Estimated by a model fitted to DFT

Within surrogate HSE06, a single In atom replacing Hf in the first coordination shell of one N atom in an interstitial position in baddeleyite-type HfO2 (remark: shallow levels aren't counted) is found to have a transition level above valence band (+2/+1) of 1.36 eV.